Estimated by a model fitted to DFT

Calculations on Au_i migration in monoclinic HfO2 (+2 charge state) with ML-HSE06 yield a migration barrier of 3.22 eV.
With ML-HSE06, we obtain for Cl on O's site next to Ni on Zr's site in monoclinic ZrO2 (P21/c) a binding energy Eb ((Cl_O–Ni_Zr) (q = 0) from Cl_O (q = +1) + Ni_Zr (q = -1), > 0 is attractive) of 1.43 eV.
Calculations on diffusion of the In_Si-Va_Si complex in 3C-SiC (neutral) with ML-predicted HSE06 yield a migration barrier of 6.46 eV.